Machine-learning estimates, not calculations

ML-predicted r²SCAN+rVV10 predicts that ZnSnP₂(110) [I-42d] deposited on TiCoSb(110) [F-43m] has an interfacial work of separation of 2.6 J m-2.

ML-predicted r²SCAN+rVV10 predicts that ZrB₁₂(100) [Fm-3m] deposited on Ta(100) [Im-3m] has an interfacial work of separation of 5.5 J m-2.

ML-predicted r²SCAN+rVV10 predicts that SrHg(110) [Pm-3m] deposited on CuGaSe₂(101) [I-42d] (remark: this method failed a lab check: work of separation) has an interfacial work of separation of 1.4 J m-2.

ML-predicted r²SCAN+rVV10 gives TiIr₃(100) [Pm-3m] deposited on Pd₃B(001) [Pnma] an interfacial work of separation of 4.2 J m-2.

ML-predicted r²SCAN+rVV10 gives TaC(100) [Fm-3m] deposited on BeTe(110) [F-43m] (remark: this method failed a lab check: work of separation) an interfacial work of separation of 0.6 J m-2.

ML-predicted r²SCAN+rVV10 gives CaSe(100) [Fm-3m] deposited on SrZn₂As₂(10-11) [P-3m1] an interfacial work of separation of 0.7 J m-2.

ML-predicted r²SCAN+rVV10 predicts that Pm-3m MgAu(110) on P21/c LaTaO4(100) (remark: this method failed a lab check: work of separation) has an interfacial work of separation of 1.1 J m-2.

ML-predicted r²SCAN+rVV10 predicts that InP(100) [F-43m] deposited on AlAs(100) [F-43m] has an interfacial work of separation of 2.6 J m-2.

ML-predicted r²SCAN+rVV10 gives Tc(0001) [P6₃/mmc] deposited on V₆Si₅(010) [Ibam] an interfacial work of separation of 4.8 J m-2.

ML-predicted r²SCAN+rVV10 predicts that As(0001) [R-3m] deposited on Ta₅Si₃(110) [I4/mcm] has an interfacial work of separation of 2.4 J m-2.

ML-predicted r²SCAN+rVV10 gives YPt₂(100) [Fd-3m] deposited on CoB(210) [Pnma] an interfacial work of separation of 3.2 J m-2.

ML-predicted r²SCAN+rVV10 predicts that Ga(100) [Cmce] deposited on WB(001) [I4₁/amd] has an interfacial work of separation of 2.4 J m-2.

ML-predicted r²SCAN+rVV10 gives I4/mcm Ta2Ni(211) on I41/amd YSi2(103) an interfacial work of separation of 4 J m-2.

ML-predicted r²SCAN+rVV10 predicts that Fm-3m YH2(111) on C2/m In2Ge2O7(010) (remark: this method failed a lab check: work of separation) has an interfacial work of separation of 2.2 J m-2.

ML-predicted r²SCAN+rVV10 gives NbIr(101) [P4/mmm] deposited on Cu₂SnTe₃(121) [Imm2] an interfacial work of separation of 2.2 J m-2.

ML-predicted r²SCAN+rVV10 gives Hf₅Si₃(0001) [P6₃/mcm] deposited on SrMg₂Sb₂(0001) [P-3m1] (remark: this method failed a lab check: work of separation) an interfacial work of separation of 2.5 J m-2.

ML-predicted r²SCAN+rVV10 predicts that YGe₃(001) [Cmcm] deposited on ErAs(100) [Fm-3m] has an interfacial work of separation of 1.1 J m-2.

ML-predicted r²SCAN+rVV10 predicts that Co₂MnSn(110) [Fm-3m] deposited on InOF(011) [Fddd] (remark: this method failed a lab check: work of separation) has an interfacial work of separation of 1.3 J m-2.

ML-predicted r²SCAN+rVV10 gives Sr₃V₂O₈(0001) [R-3m] deposited on InN(11-20) [P6₃mc] an interfacial work of separation of 0.9 J m-2.

ML-predicted r²SCAN+rVV10 gives SrTl(111) [Pm-3m] deposited on Ag(110) [Fm-3m] an interfacial work of separation of 1.6 J m-2.

ML-predicted r²SCAN+rVV10 predicts that ThSe(100) [Fm-3m] deposited on InSe(0001) [P6₃/mmc] (remark: this method failed a lab check: work of separation) has an interfacial work of separation of 0.5 J m-2.

ML-predicted r²SCAN+rVV10 gives YPt₃(111) [Pm-3m] deposited on Pt₂Ge(11-21) [P-62m] an interfacial work of separation of 3.1 J m-2.

ML-predicted r²SCAN+rVV10 predicts that ThN(100) [Fm-3m] deposited on CaCO₃(10-14) [R-3c] (remark: this method failed a lab check: work of separation) has an interfacial work of separation of 1 J m-2.

ML-predicted r²SCAN+rVV10 gives NbGa₃(101) [I4/mmm] deposited on CuAu₃(111) [Pm-3m] an interfacial work of separation of 2.7 J m-2.

ML-predicted r²SCAN+rVV10 gives Si(110) [Fd-3m] deposited on ScVO₄(101) [I4₁/amd] an interfacial work of separation of 1 J m-2.

ML-predicted r²SCAN+rVV10 predicts that HfB₂(10-11) [P6/mmm] deposited on ZrO₂(110) [Fm-3m] (remark: this method failed a lab check: work of separation) has an interfacial work of separation of 2.1 J m-2.

ML-predicted r²SCAN+rVV10 gives I4/mcm Ta2Ni(110) on P63/mmc BN(0001) (remark: this method failed a lab check: work of separation) an interfacial work of separation of 1.2 J m-2.

ML-predicted r²SCAN+rVV10 predicts that I4/mcm CuAl2(101) on Fm-3m Xe(111) (remark: this method failed a lab check: work of separation) has an interfacial work of separation of 0.2 J m-2.

ML-predicted r²SCAN+rVV10 gives I4/mcm CuAl2(211) on P-3m1 ZrSe2(0001) (remark: this method failed a lab check: work of separation) an interfacial work of separation of 0.7 J m-2.

ML-predicted r²SCAN+rVV10 gives NiSb₂(101) [Pnnm] deposited on Cu(110) [Fm-3m] an interfacial work of separation of 2 J m-2.

ML-predicted r²SCAN+rVV10 gives Co₂MnSi(111) [Fm-3m] deposited on Ac(100) [Fm-3m] an interfacial work of separation of 3.1 J m-2.

ML-predicted r²SCAN+rVV10 gives Cu₂ZnSnS₄(100) [I-4] deposited on Cs₂S₃(010) [Cmc2₁] an interfacial work of separation of 0.3 J m-2.